Task: estimate the ML-r2SCAN result for CaTeO4 [P21/c] (temperature: 300).
Answer: isotopically pure average lattice thermal conductivity at 300 K (r2SCAN, BTE) 6 W/m-K

Q: What does ML-r2SCAN give for Zr2RuPtSb2 [P213] (temperature: 300)?
A: The isotopically pure average lattice thermal conductivity at 300 K (r2SCAN, BTE) is 10 W/m-K.

Q: What does ML-r2SCAN+rVV10 give for La3AlVO7 [P63] (at 300 K)?
A: The isotopically pure lattice thermal conductivity is 3.2 W/m-K.

Task: estimate the ML-r2SCAN+rVV10 result for DySbTe3 [Pm] (temperature: 300).
Answer: isotopically pure average lattice thermal conductivity at 300 K (r2SCAN, BTE) 1.9 W/m-K

Q: What does ML-r2SCAN give for Dy3HoO4F4 [P4/nmm] (calculated at 300 K)?
A: The isotopically pure lattice thermal conductivity is 4 W/m-K.

Task: estimate the ML-r2SCAN result for Tb3FeAlO7 [P63] (at 300 K).
Answer: isotopically pure lattice thermal conductivity 1.9 W/m-K

Task: estimate the ML-r2SCAN+rVV10 result for PrSmS3 [Pnma] (calculated at 300 K).
Answer: isotopically pure lattice thermal conductivity 2.4 W/m-K

Q: What does ML-r2SCAN give for Cu2MgSn3S8 [R-3m] (at 300 K)?
A: The isotopically pure lattice thermal conductivity is 5 W/m-K.